Estimated by a model fitted to DFT

| Compound | Space group | System | Method | Remark | Result |
|---|---|---|---|---|---|
| gallium antimonide-I | - | B–Cl complex (B(Ga)–Cl(i)) | surrogate hybrid DFT (HSE06) | - | binding energy (positive if they attract) (B_Ga(0) + Cl_i(0) → B_Ga–Cl_i(0)) 0.26 eV |
| disilicon dinitride oxide | Cmc21 | Nb substitutional on Si paired with a vanadium interstitial defect | ML-predicted hybrid DFT (HSE06) | - | binding energy (positive if they attract) (Nb_Si(-1) + vanadium_i(-1) → Nb_Si–vanadium_i(-2)) 0.25 eV |
| diamond cubic Si | Fd-3m | Sc on Si's site next to interstitial Cr | surrogate hybrid DFT (HSE06) | shallow levels aren't counted | transition level above valence band (+1/0) 0.4 eV |
| β-Ga2O3 | C2/m | C on O's site next to a vacancy of Ga | surrogate hybrid DFT (HSE06) | shallow levels aren't counted | transition level above valence band (+4/+3) 1.6 eV |
| bixbyite In2O3 | Ia-3 | W on In's site next to interstitial Cr | estimated hybrid DFT (HSE06) | shallow levels aren't counted | transition level below conduction band (+2/+1) 0.12 eV |
| zinc-blende ZnSe | - | vacancy-mediated W diffusion on the Zn sublattice, charge state +2 | ML-estimated DFT (r2SCAN) | - | migration barrier 1.98 eV |
| zinc-blende gallium arsenide | - | Si hopping between interstitial positions, charge state -2 | ML-estimated DFT (r2SCAN) | - | migration barrier 0.86 eV |
| rutile titanium dioxide | - | vacancy-mediated Zn diffusion on the Ti sublattice, charge state -6 | ML-estimated hybrid DFT (HSE06) | - | migration barrier 1.52 eV |
| monoclinic hafnium oxide | P21/c | K–O complex (K(i)–O(i)) | ML-hybrid DFT (HSE06) | shallow levels aren't counted | transition level below conduction band (+2/+1) 5.08 eV |
| zinc-blende indium phosphide | - | H–Li complex (H(i)–Li(i)) | surrogate hybrid DFT (HSE06) | shallow levels aren't counted | transition level above valence band (+2/0) 0.82 eV |
| Y3Al5O12 | Ia-3d | I migration by the interstitial mechanism, garnet, charge -1 | estimated DFT (r2SCAN) | - | migration barrier 1.12 eV |
| wurtzite gallium nitride | - | Cl–S complex (Cl(N)–S(N)) | surrogate hybrid DFT (HSE06) | shallow levels aren't counted | transition level above valence band (+3/+1) 2.62 eV |